crystal & space group & case & method & remark & result \\
\hline
Ca$_{3}$LaInO$_{6}$ & R$\bar{3}$c, no. 167 & - & ML-r²SCAN & - & ε$_{∞}$ 3.94 \\
Ti-Y-O-N glass (cation ratio Ti:Y = 69:31, N/(N+O) = 0.8) & - & - & ML-r²SCAN & a learned potential made the glass & static relative permittivity 29.6 \\
MgZn$_{3}$S$_{4}$ & P$\bar{4}$3m, no. 215 & one magnesium and one zinc atom with their lattice sites swapped, charge: 0 & ML-r²SCAN & - & formation energy of a pair of neighbouring anti-site defects -0.07 eV \\
Y3In & C2/c & - & ML-r²SCAN & - & bulk modulus B 48.6 GPa \\
Y$_{2}$ZrPt$_{9}$ & I$\bar{4}$m2, no. 119 & - & ML-r²SCAN & - & bulk modulus B 201 GPa \\
Ba2MgWO6 & Fm-3m & Fr on Ba's site, in the growth that favours it most & ML-r²SCAN with HSE06 band edges & further charges may be stable & defect formation energy E^f for a mid-gap Fermi level 0.82 eV \\
LaAl0.75In0.25O3/KNb0.5Sb0.5O3 on Ba0.5Pb0.5TiO3(001) & - & - & an ML model of a dielectric-dependent hybrid with spin–orbit coupling & this method failed a lab check & valence band offset (LaAl$_{0.75}$In$_{0.25}$O$_{3}$ relative to KNb$_{0.5}$Sb$_{0.5}$O$_{3}$) 0.29 eV \\
InTaO$_{4}$(010) covered by Fe(110) & - & - & ML-r²SCAN+rVV10 & this method failed a lab check & interfacial cleavage energy 1.98 J/m² \\
CaBi(BF$_{4}$)F$_{6}$ & P2$_{1}$/c, no. 14 & - & ML-r²SCAN & - & hole effective mass 32.4 m_e \\
moly disulfide & P6$_{3}$/mmc, no. 194 & F$_\text{S}$ center & ML-r²SCAN+rVV10 with HSE06 band edges & further charges may be stable & ε(1+/0) − E$_{v}$ 0.60 eV \\
Mo on amorphous HfSiO4 with 2 O/nm² between them & - & - & ML-r²SCAN & a learned potential made the glass & unrelaxed interfacial separation energy per unit area 1.55 J/m² \\
HfTiGe$_{2}$O$_{8}$ & I$\bar{4}$m2, no. 119 & (101) slab & ML-r²SCAN & - & ionization energy 7.24 eV \\
K$_{15}$U$_{3}$Cu$_{10}$S$_{8}$ & P2/m, no. 10 & - & ML-r²SCAN+rVV10 & - & estimated E$_{gap}$ 0.00 eV \\
Al$_{5}$S$_{8}$ & C2/m, no. 12 & (20$\bar{1}$) slab & an ML model of the study of adsorption in HSE06+D4 (starting from r²SCAN's structures) & - & hydrogen adsorption energy E$_{ads}$ at the HSE06-D4 level -1.10 eV \\
Cd$_{4}$CuIn$_{3}$ & P4/mmm, no. 123 & (104) slab & ML-r²SCAN & - & WF 4.05 eV \\
Sr$_{5}$Ga$_{6}$O$_{14}$ & Cmc2$_{1}$, no. 36 & - & ML-r²SCAN, averaged at 300 K, over all directions & - & mean hole effective mass m$_{h}$* 14.8 m_e \\
Sr–C–H glass (47 at.% Sr, 35 at.% C and 18 at.% H, 1.983 g/cc) & - & - & ML-r²SCAN+rVV10 & a learned potential made the glass & E$_{form}$ -0.29 eV per atom \\
TiGaGe & P4/nmm, no. 129 & (001) slab & ML-r²SCAN & - & E$_{ads}$(H) from r2SCAN 0.08 eV \\
La$_{3}$Mg$_{23}$Sc$_{6}$Sb$_{4}$ & P31m, no. 157 & - & ML-r²SCAN, quasi-harmonic to first order & - & mean linear thermal expansion coefficient at 300 K from r2SCAN 16.0 ppm/K \\
Ca$_{8}$Mg$_{4}$InGa$_{2}$Sb$_{3}$ & Imm2, no. 44 & - & ML-r²SCAN+rVV10 & - & average linear thermal expansion coefficient at 300 K 15.9 ppm/K \\
TaIr$_{3}$(100) [Pm$\bar{3}$m] contact on ZnGa$_{2}$Se$_{4}$(100) [I$\bar{4}$] & - & - & ML-r²SCAN+rVV10 with HSE06 band edges & this method failed a lab check & n-SBH 1.60 eV \\
MnNi$_{4}$Be$_{2}$Ga & P4/mmm, no. 123 & - & ML-r²SCAN & - & shear modulus G 78 GPa \\
Zr$_{3}$BS$_{2}$ & C2/m, no. 12 & (11$\bar{2}$) slab & ML-r²SCAN & - & E$_{surf}$ 1.17 J/m² \\
MgLaNbO$_{x}$ glass (Mg:La:Nb = 36:35:29) & - & - & ML-r²SCAN with HSE06's shift & a learned potential made the glass; this method failed a lab check & estimated optical gap E$_{opt}$ from Tauc extrapolation 4.66 eV \\